Estimates from a network trained on simulations (not simulated directly).

Zr-doped Au at 600 K by ML-r2SCAN => intergranular segregation free energy -0.20 eV
monoclinic SrTiSi2O7 (space group C2) by ML-HSE06 (remark: without LO-TO splitting) => top zone-centre optical mode 1052 1/cm
rhombohedral Sr3Au2Al7 (space group R-3m) by ML-r2SCAN => predicted band gap 0.00 eV
YTaO4(010) covered by CuZn(110) by ML-r²SCAN+rVV10 with HSE06 band edges => Schottky barrier Φn 1.19 eV
orthorhombic K2AgH3 (space group Cmce) by ML-r2SCAN => predicted band gap 3.01 eV
monoclinic Bi2Sn2O7 (space group C2/m), (131) slab, from the bulk band edges by ML-r2SCAN => IP 6.17 eV
monoclinic K2Cu2NpSe4 (space group C2/m) by ML-r²SCAN+rVV10 => predicted band gap 0.48 eV
SrZr4(PO4)6 (space group R-3), N on O's site by ML-HSE06 (remark: further charges may be stable) => acceptor ionization energy (0/-1) 2.61 eV